A fitted model's guesses for possibly hypothetical materials (not simulated directly).

We ran ML-r2SCAN+rVV10 with HSE06 band edges on N on Te's site in WTe2 (space group P63/mmc) (in the growth that favours it most) (remark: further charges may be stable) and found that its formation energy with the Fermi level at midgap is 1.39 eV.

We ran ML-r2SCAN with HSE06 band edges on a substitutional barium impurity at the potassium site (Ba<sub>K</sub>) in AlK<sub>5</sub>O<sub>4</sub> (space group Pbca, no. 61) (in the growth that favours it most) (remark: further charges may be stable) and found that its formation energy with the Fermi level at midgap is -0.38 eV.

We ran ML-r2SCAN with HSE06 band edges on a substitutional antimony impurity at the germanium site (Sb<sub>Ge</sub>) in Al<sub>6</sub>Ge<sub>5</sub> (space group R-3c, no. 167) (in the growth that favours it most) (remark: further charges may be stable) and found that its formation energy with the Fermi level at midgap is 0.66 eV.

When Na on Ca's site in CaSc2TiO6 (space group R3) (in the growth that favours it most) is calculated with ML-r2SCAN with HSE06 band edges (remark: further charges may be stable), the formation energy with the Fermi level at midgap is -0.26 eV.

We ran ML-r2SCAN with HSE06 band edges on a substitutional sodium impurity at the magnesium site (Na<sub>Mg</sub>) in Mg<sub>3</sub>N<sub>4</sub>SiSr (space group I4<sub>1</sub>/a, no. 88) (in the growth that favours it most) (remark: further charges may be stable) and found that its formation energy with the Fermi level at midgap is 0.65 eV.

We ran ML-r2SCAN with HSE06 band edges on a substitutional lithium impurity at the strontium site (Li<sub>Sr</sub>) in F<sub>7</sub>SrTa (space group P2<sub>1</sub>/m, no. 11) (in the growth that favours it most) (remark: further charges may be stable) and found that its formation energy with the Fermi level at midgap is 0.19 eV.

When the hydrogen interstitial (H<sub>i</sub>) in aluminum orthotantalate (space group C2/m, no. 12) (in the growth that favours it most) is calculated with ML-r2SCAN with HSE06 band edges (remark: further charges may be stable), the formation energy with the Fermi level at midgap is 0.45 eV.

We ran ML-r2SCAN with HSE06 band edges on a substitutional iron impurity at the cobalt site (Fe<sub>Co</sub>) in dicobalt trioxide (space group Pccn, no. 56) (in the growth that favours it most) (remark: further charges may be stable) and found that its formation energy with the Fermi level at midgap is 0.62 eV.